Rough figures, taken from calculations and perturbed at random.

The approximate r²SCAN result for the segregation energy at the most favorable site of Mn solute in hcp Co at 850 K is about -0.6 eV.
The short answer is that the approximate r²SCAN segregation energy at the most favorable site for Zn solute in Cu at 650 K is about -0.12 eV.
The approximate r²SCAN prediction for the segregation energy at the most favorable site of B solute in Au at 500 K is about -0.5 eV.
Using approximate r²SCAN, we find that the segregation energy at the most favorable site for Ge solute in Pd at 650 K is about -1.4 eV.
Within the approximate r²SCAN approximation, the segregation energy at the most favorable site for Rh solute in Co at 700 K takes the value about -0.8 eV.
Entry for Te solute in Al at 450 K: approximate r²SCAN segregation energy at the most favorable site = -1.27 eV.
As for Bi solute in Rh at 450 K, the segregation energy at the most favorable site with approximate r²SCAN comes out at -1.32 eV.
Checked the approximate r²SCAN segregation energy at the most favorable site for Mn solute in Al at 900 K and got about 0.25 eV.
The approximate r²SCAN value of the segregation energy at the most favorable site for Ca solute in Ru at 600 K is about -1.7 eV.
Turning to Ba solute in Ag at 750 K, the approximate r²SCAN segregation energy at the most favorable site amounts to -1.78 eV.
Property: segregation energy at the most favorable site; system: Ga in W at 800 K; approximate r²SCAN value: -1.42 eV.
Based on approximate r²SCAN, the segregation energy at the most favorable site for H solute in Ni at 550 K is estimated at about -0.41 eV.
The approximate r²SCAN data give the segregation energy at the most favorable site for Al in Mo at 650 K as about -0.1 eV.
Our approximate r²SCAN estimate of the segregation energy at the most favorable site for Te solute in Al at 450 K is about -1.3 eV.
For Pb solute in Al at 800 K, the segregation energy at the most favorable site expected from approximate r²SCAN is about -1.11 eV.
Using approximate r²SCAN, we find that the segregation energy at the most favorable site for Co solute in Ta at 750 K is about -1.28 eV.
